# Values estimated by a neural network for materials that may not exist (not first-principles results)

[an ML model of a dielectric-dependent hybrid + spin-orbit coupling] SrTi0.5Sn0.5O3/CaSn0.75Hf0.25O3 (substrate: AgTaO3(001)) (remark: this method failed a lab check): valence band offset ΔEv (positive if lower in CaHf0.25Sn0.75O3) = 0.35 eV
[ML-r2SCAN+rVV10] ML ZrS2 supported on Ti3C2Cl2: ideal work of separation (unrelaxed) = 0.25 J m⁻²
[ML-r²SCAN] K4 Pt1 Rb4 [I4/m]: unscreened plasma frequency = 2.50 eV
[ML-r2SCAN+U and HSE06] Ca4 Hf9 O24 Sr2 [Cc]: high-frequency dielectric constant ε∞ = 3.81
[ML-r2SCAN+rVV10] I41md NbP(001) on F-43m AlP(110) (remark: this method failed a lab check): work of separation W_sep = 2.87 J m⁻²
[ML-r²SCAN] RhTe2–Ga2AsSb(110) interface: interface energy = 0.42 J m⁻²
[ML-r²SCAN] LaYCuAg [F-43m]: enthalpy of formation = -0.19 eV atom⁻¹
[ML-r2SCAN+rVV10] CuAu(101)/ZnTiO3(0001) (ilmenite structure) (remark: this method failed a lab check): work of separation W_sep = 1.03 J m⁻²